Surrogate-model predictions

{"formula": "Zr5Si3(10-11) (P63/mcm) on a NiGe(101) (Pnma) substrate", "xc": "ML-predicted r2SCAN+rVV10", "interface separation energy [J/m2]": 3.37}
{"formula": "ZrRh3(111) (Pm-3m) on a MoN(11-20) (P63mc) substrate", "xc": "ML-predicted r2SCAN+rVV10", "interface separation energy [J/m2]": 4.42}
{"formula": "Sn(110) (I41/amd) on a LaZn5(11-21) (P6/mmm) substrate", "xc": "ML-predicted r2SCAN+rVV10", "interface separation energy [J/m2]": 1.73}
{"formula": "R3m NiS(02-21) on Fm-3m Pb(100)", "xc": "ML-predicted r2SCAN+rVV10", "interface separation energy [J/m2]": 1.06}
{"formula": "Ca(001) on TaN(10−10) (tungsten carbide structure)", "xc": "ML-predicted r2SCAN+rVV10", "remark": "this method has passed no lab check, and failed one on pairs that react", "work of interfacial separation per unit area [J/m2]": 2.1}
{"formula": "Fd-3m ZrW2(110) on Ama2 Sr2GeSe4(100)", "xc": "ML-predicted r2SCAN+rVV10", "remark": "this method failed a lab check: work of separation", "interface separation energy [J/m2]": 2.38}
{"formula": "film of Sr(001) on TaN-terminated TaN(11−21) (ε-TaN type)", "xc": "ML-predicted r2SCAN+rVV10", "remark": "this method has passed no lab check, and failed one on pairs that react", "work of interfacial separation per unit area [J/m2]": 1.87}
{"formula": "film of Ag(001) on WC-terminated ζ-Fe2N-structured W2C(110)", "xc": "ML-predicted r2SCAN+rVV10", "remark": "this method has passed no lab check, and failed one on pairs that react", "work of interfacial separation per unit area [J/m2]": 2.37}
{"formula": "TaP(103) (I41md) on a Rh(111) (Fm-3m) substrate", "xc": "ML-predicted r2SCAN+rVV10", "interface separation energy [J/m2]": 4.3}
{"formula": "film of CuPd(110) on HfO2(110) (polar orthorhombic hafnia type)", "xc": "ML-predicted r2SCAN+rVV10", "remark": "this method failed a lab check: a work of adhesion's change between two substrates", "work of interfacial separation per unit area [J/m2]": 1.62}
{"formula": "MoP2(010) (Cmc21) on a Si3N4(11-20) (P63/m) substrate", "xc": "ML-predicted r2SCAN+rVV10", "remark": "this method failed a lab check: work of separation", "interface separation energy [J/m2]": 1.38}
{"formula": "Pm-3n Nb3Au(100) on Pm-3m MgPd(111)", "xc": "ML-predicted r2SCAN+rVV10", "interface separation energy [J/m2]": 3.5}